tetragonal Pd6Ir2Fe3V (P4/mmm); ML-r²SCAN; R at λ = 550 nm: 68 %
Ca3MgSe4 (Pmm2); ML-HSE06; estimated band gap with SOC: 2.9 eV
YAu contact to GaN (0001); ML-r2SCAN with HSE06 band edges (remark: this method failed a lab check); p-type Schottky barrier: 2.2 eV
Y5AgZn6 (Immm); ML-r²SCAN; imaginary part of the dielectric constant due to interband transitions at 1.25 eV: 20
tetragonal LiPt8 (I4/mmm); ML-r²SCAN; A_U: 0.4
Rb2BeZnP2 (Ibam); ML-r2SCAN+rVV10; ΔE to next CB: 0.4 eV
orthorhombic TaInCd2N4 (Pmn21); ML-r²SCAN; absolute value of the hydrostatic piezoelectric charge coefficient: 0.6 pC/N
Sc2GeO4 (C2/c); ML-r2SCAN+rVV10; density: 4.2 g/cm3
Mg-terminated MgB2 (0001) (aluminium diboride type)/Pt (111) interface; ML-r2SCAN+rVV10; metal–substrate distance: 2.2 Å
cubic NbK3S4 (I-43m); ML-HSE06; estimated min. direct gap (incl. SOC): 3.2 eV
EuCuIn4 (Cmcm); ML-r²SCAN; C_abs/V of a small sphere in water (700–1350 nm): 3.1 μm²/μm³
FrCsRbScF6 (Fm-3m); ML-r2SCAN shifted to the HSE06 gap; Abbe number V_d: 84
hexagonal In14GeBSbP (P63/mmc); ML-r²SCAN; cohesive energy E_c including the spin-orbit interaction: 2.6 eV atom⁻¹
rhombohedral MgV3Zn8Ge4Ir5 (R-3m); ML-r²SCAN; DOS at E_F: 0.31 per eV per atom
TiRh4Al2W (P4/mmm); ML-r²SCAN; lowest principal unscreened plasma frequency: 3.1 eV
triclinic HfPbSi3O9 (P1), at 300 kelvin; ML-r²SCAN; lattice thermal conductivity: 1.7 W m⁻¹ K⁻¹